Neural-network predictions:

crystal	symmetry	case	functional	remark	result
Br2Fe2O5Sr3(211) surface	I4/mmm	-	ML-r2SCAN+U+rVV10	-	ionization energy 5.0 eV
Rh2SiSnTi2	Pm	niobium substitutional on silicon	ML-r2SCAN with HSE06 band edges	further charges may be stable	transition level above valence band (+1/0) 1.0 eV
PdSn2	Cmm2	-	ML-r²SCAN	-	shear modulus 32 GPa
HgRbScSe3(010) surface	Cmcm	-	ML-r²SCAN	-	surface energy 0.3 J/m2
ThPd2Ga10	Cmcm	(010) surface	ML-r²SCAN	-	work function 4.4 eV
InxGa1−xAs (x = 0.5)/ZnxMg1−xSe (x = 0.75) heterostructure, (001) orientation, at the in-plane lattice constant of InP	-	-	ML-HSE06+SOC	this method failed a lab check	hole barrier from the first layer into the second 1.0 eV
glassy Ge43Sb13Te44	-	-	ML-r2SCAN+rVV10	a learned potential made the glass	density 5.6 g/cm³
AsPSiZn	I212121	lithium substitutional on zinc	ML-HSE	further charges may be stable	transition level above valence band (0/-1) 0.0 eV